These calculated values have been blurred a little, so none is exact

Calculations on an antimony–hydrogen defect pair (Sb_Ge–H_i) in rutile germanium dioxide with approximate hybrid DFT (HSE06) yield an E_bind for Fermi level at the valence band maximum (> 0 is attractive) of -0.54 eV.
With approximate hybrid DFT (HSE06), we obtain for a fluorine–vacancy defect pair (F_O–Va_Hf) in HZO (HfZrO4) [Pc, monoclinic] (ordered mixed crystal) (remark: the host may rearrange around F_O–v_Hf(0); F_O–v_Hf can rearrange into a lower defect; the host may rearrange around v_Hf(-1); v_Hf can rearrange into a lower defect) an E_bind for (F_O–Va_Hf)⁰ from F_O¹⁺ + Va_Hf¹⁻ (> 0 is attractive) of 0.84 eV.
Calculations on an arsenic–indium divacancy (Va_As–Va_In) in CuAu-type InGaAs2 (ordered mixed crystal) with approximate hybrid DFT (HSE06) (remark: v_In can rearrange into a lower defect) yield an E_bind for (Va_As–Va_In)⁰ from Va_As¹⁺ + Va_In¹⁻ (> 0 is attractive) of 1.68 eV.
Calculations on Pt migration by the interstitial mechanism in GaP [F-43m] (zinc-blende, charge 0) with approximate DFT (r2SCAN) yield a migration barrier for 3D diffusion of 0.75 eV.
With approximate hybrid DFT (HSE06), we obtain for a phosphorus–nitrogen defect pair (P_Si–N_i) in 4H-silicon carbide an ε(1+/0) − Ev of 1.44 eV.
Calculations on a hydrogen–hydrogen defect pair (H_i–H_i) in sphalerite-type cadmium telluride with approximate hybrid DFT (HSE06) yield an E_bind for (H_i–H_i)⁰ from H_i¹⁻ + H_i¹⁺ (> 0 is attractive) of 2.7 eV.
With approximate DFT (r2SCAN), we obtain for Fe migration by the vacancy mechanism in Al2O3 [R-3c] (corundum, on Al's site, paired with a vacancy of Al, charge -3, unpaired electrons: 5) (remark: 1 of the search's elastic bands or relaxations gave no result, which could hide a lower path) a migration barrier for 3D diffusion of 2.01 eV.
Calculations on a tellurium–hydrogen defect pair (Te_As–H_i) in ZB gallium arsenide with approximate hybrid DFT (HSE06) yield an Ec − ε(2+/0) of 0.81 eV.
Calculations on a germanium–lanthanum defect pair (Ge_Zr–La_Zr) in monoclinic zirconia with approximate hybrid DFT (HSE06) yield an ε(1−/3−) − Ev of 4.3 eV.
Calculations on an aluminum–lanthanum defect pair (Al_Ti–La_Sr) in tetragonal strontium titanate [I4/mcm, tetragonal] with approximate hybrid DFT (HSE06) (remark: sensitive to the host's soft mode; the perfect host can distort, which the reference lacks) yield an E_bind for Fermi level at the conduction band minimum (> 0 is attractive) of -0.24 eV.
Calculations on a hydrogen–hydrogen defect pair (H_i–H_i) in diamond (carbon) with approximate hybrid DFT (HSE06) yield an E_bind for neutral pair from neutral constituents (> 0 is attractive) of 2.47 eV.
With approximate hybrid DFT (HSE06), we obtain for an aluminum–manganese defect pair (Al_Ga–Mn_Ga) in alpha-gallium nitride an ε(1+/0) − Ev of 1.22 eV.
With approximate hybrid DFT (HSE06), we obtain for a carbon–calcium defect pair (C_O–Ca_Ga) in beta-gallium oxide (remark: the host may rearrange around C_O–Ca_Ga(+1); the host may rearrange around C_O(+2)) an E_bind for (C_O–Ca_Ga)¹⁺ from C_O²⁺ + Ca_Ga¹⁻ (> 0 is attractive) of 0.81 eV.
Calculations on vacancy-assisted diffusion of substitutional chlorine on oxygen sites in wurtzite beryllium oxide (1+ charge state) with approximate DFT (r2SCAN) (remark: At the highest saddle the closed shell isn't the lowest electronic state) yield a ΔEm for migration in the (0 0 1) plane of 5.36 eV.
Calculations on a boron–nitrogen defect pair (B_Si–N_O) in quartz (silica) [P3221, trigonal] with approximate hybrid DFT (HSE06) (remark: B_Si–N_O(+2) has rearranged away from the named sites; the host may rearrange around B_Si–N_O(+2)) yield an ε(2+/1+) − Ev of 0.03 eV.
Calculations on an oxygen divacancy (Va_O–Va_O) in zircon (ZrSiO4) with approximate hybrid DFT (HSE06) yield an Ec − ε(1+/0) of 1.94 eV.
Calculations on a vacancy–hydrogen defect pair (Va_Sc–H_i) in C-type scandium oxide with approximate hybrid DFT (HSE06) (remark: the host may rearrange around v_Sc–H_i(+2); the host may rearrange around v_Sc(+1)) yield an E_bind for (Va_Sc–H_i)²⁺ from Va_Sc¹⁺ + H_i¹⁺ (> 0 is attractive) of 0.87 eV.
With approximate DFT (r2SCAN), we obtain for B migration by the vacancy mechanism in La2O3 [P-3m1] (hexagonal, on La's site, paired with a vacancy of La, charge -3) a ΔEm for migration in the (0 0 1) plane of 1.43 eV.
Calculations on an aluminum–vacancy defect pair (Al_Si–Va_O) in hafnium silicate (HfSiO4) [I41/amd, tetragonal] with approximate hybrid DFT (HSE06) yield an E_bind for (Al_Si–Va_O)⁰ from Al_Si¹⁻ + Va_O¹⁺ (> 0 is attractive) of 0.91 eV.
Calculations on a hydrogen–hydrogen defect pair (H_i–H_i) in polar orthorhombic hafnium oxide [Pca21, orthorhombic] with approximate hybrid DFT (HSE06) yield an ε(2+/0) − Ev of 3.32 eV.
With approximate hybrid DFT (HSE06), we obtain for the antimony–vacancy pair (Sb_Ge–Va_Ge) in diamond-cubic germanium [Fd-3m, cubic] an ε(0/1−) − Ev of 0.41 eV.
With approximate hybrid DFT (HSE06), we obtain for a vacancy–hydrogen defect pair (Va_O–H_i) in wurtzite zinc oxide [P63mc, hexagonal] (remark: the atom fills the vacancy) an ε(3+/1+) − Ev of 0.56 eV.
Calculations on substitutional carbon on the nitrogen site in boron nitride (BN) [F-43m, cubic] with approximate hybrid DFT (HSE06) yield an ε(0/1−) − Ev of 0.86 eV.
Calculations on interstitial germanium diffusion in zinc-blende ZnTe (2+ charge state) with approximate hybrid DFT (HSE06) yield a migration barrier for 3D diffusion of 1.17 eV.